# A fitted model's guesses (not first-principles results)

an ML model of a dielectric-dependent hybrid + spin-orbit coupling gives the interface of LaScO3 with PbZrO3 on a (001) SrZrO3 substrate (remark: this method failed a lab check) a conduction band offset (PbZrO3 relative to LaScO3) of -1.87 eV.
an ML model of a dielectric-dependent hybrid + spin-orbit coupling gives the interface of β-(ScxGa1−x)2O3 (x = 0.125) with β-(AlxGa1−x)2O3 (x = 0.75) on a (010) β-Ga2O3 substrate (remark: this method failed a lab check) a conduction band offset (β-Al1.5Ga0.5O3 relative to β-Sc0.25Ga1.75O3) of 1.20 eV.
an ML model of a dielectric-dependent hybrid + spin-orbit coupling predicts that the interface of PbTiO3 with LaScO3 on a (001) SrZrO3 substrate (remark: this method failed a lab check) has a conduction band offset (LaScO3 relative to PbTiO3) of 2.78 eV.
an ML model of a dielectric-dependent hybrid + spin-orbit coupling gives the interface of SrZrxSn1−xO3 (x = 0.25) with LaxY1−xLuO3 (x = 0.5) on a (001) SrZr0.25Sn0.75O3 substrate (remark: this method failed a lab check) a conduction band offset (La0.5Y0.5LuO3 relative to SrZr0.25Sn0.75O3) of 2.24 eV.